Task: estimate the ML-r2SCAN result for Sr2CeCo3Si9 (P-3m1).
Answer: volume 16.9 Å³/atom

Task: estimate the ML-r2SCAN result for orthorhombic Cs₃Po₅Pt₁₂Rh₂F₁₈ (Iba2, No. 45).
Answer: effective electron mass in the c direction 4.5 m_e